Machine-learning estimates, not calculations

| Compound | Symmetry | System | Theory | Remark | Result |
|---|---|---|---|---|---|
| α-quartz SiO2 | P3221 | P on O's site next to S on O's site | surrogate HSE06 | - | binding energy of the complex formed via P_O(+2) + S_O(+1) → P_O–S_O(+3) 1.32 eV |
| ZnS | F-43m | migration of interstitial F, zinc-blende, charge +1 | ML-HSE06 | - | energy barrier for diffusion (excluding formation) 1.75 eV |
| rutile SnO2 | - | nearest-neighbor pair of substitutional Si on the Sn sublattice and Ag on the Sn site | ML-predicted HSE06 | - | complex binding energy, Ag_Sn(0) + Si_Sn(0) → Ag_Sn–Si_Sn(0) 0.89 eV |
| wurtzite AlN | - | Li on Al's site next to Sn on Al's site | estimated HSE06 | shallow levels aren't counted | energy of the +1/0 transition below the conduction band bottom 4.93 eV |